We used a machine-learned model to estimate what the named method would give for every value below; these are not calculations or measurements. Some random noise has been added.

The work of separation (relaxed, with the impurity staying on whichever surface gives the lower energy) obtained with ML-predicted r²SCAN for an overlayer of chromium(110) on sodium fluoride (001) with B at a coverage of 0.60 ML at the buried interface (remark: not checked against measurements) is about 0.4 J m⁻².
Estimated work of separation (relaxed, with the impurity staying on whichever surface gives the lower energy) for the interface between silver(111) and strontium oxide (001) containing 1.4e15 O atoms per square centimetre (remark: not checked against measurements) (ML-predicted r²SCAN): about 1.16 J m⁻².
The value we adopt for the ML-predicted r²SCAN separation energy per unit area (after relaxation, impurity kept on the side that minimizes the energy) of copper(001) on tantalum(V) nitride (110) with 10.7 atoms of F per square nanometre trapped beneath the film (remark: not checked against measurements) is 0.91 J m⁻².
For the lead(001)/N-terminated Ti3AlN(001) interface with 13.4 B atoms per square nanometre (remark: not checked against measurements), the work of adhesion (energy per area to part the interface into relaxed surfaces, leaving the impurity where the energy is lower) at the ML-predicted r²SCAN level of theory is 1.29 J m⁻².
The predicted relaxed interfacial work of separation for indium(101) deposited over Cr impurities at 3.7e14 cm⁻² on rock salt-type tantalum nitride (110) (remark: this method has passed no lab check, and failed one on pairs that react), using ML-predicted r²SCAN+rVV10, is 2.59 J m⁻².
Question: For an overlayer of nickel(111) on hafnium silicate (100) with 7.7 atoms of N per square nanometre at the buried interface (remark: this method failed a lab check: a work of adhesion's change between two substrates), what is the relaxed work of adhesion in ML-predicted r²SCAN+rVV10? Answer: 0.9 J m⁻².
